ML estimates for known or invented materials (not calculations)

| Compound | Space group | Method | Result |
|---|---|---|---|
| orthorhombic Ba3CaCl4F4 | Pna2_1, #33 | ML-r2SCAN+SOC | r2SCAN gap with SOC 6.26 eV |
| KNO3(11-20) [R3m]/TiTe2(0001) [P-3m1] | - | ML-r2SCAN+rVV10 | interface dipole barrier -0.07 eV |
| tetragonal BaCu9Al4 | I4/mcm, #140 | ML-r²SCAN | daylight transmission at 10 nm thickness 33.9 % |
| tetragonal Ca2La2Ga2SnRh5 | P4mm, #99 | ML-r²SCAN | ε2 at 1 eV excluding the intraband (Drude) term 31.7 |